formula & space group & case & theory & remark & result \\
\hline
Ba$_{3}$TiGe$_{2}$O$_{9}$ & P$\bar{3}$m1 & T/K = 300 & ML-DFT-r2SCAN & - & phonon thermal conductivity of the isotopically pure crystal 6.1 W/mK \\
La$_{3}$YSe$_{6}$ & P2$_{1}$/c & - & ML-r²SCAN+rVV10 & - & predicted energy gap 1.98 eV \\
interface of GaAs with MgS$_{0.875}$Se$_{0.125}$ (substrate: In$_{0.125}$Ga$_{0.875}$As(001)) & - & - & ML-HSE06 + SOC & this method failed a lab check & conduction-band edge of MgS$_{0.875}$Se$_{0.125}$ above that of GaAs 0.59 eV \\
Nb$_{2}$(VO$_{4}$)$_{3}$ & P2$_{1}$ & - & ML-DFT-r2SCAN & without LO-TO splitting & highest optical phonon frequency at Γ 1017 cm⁻¹ \\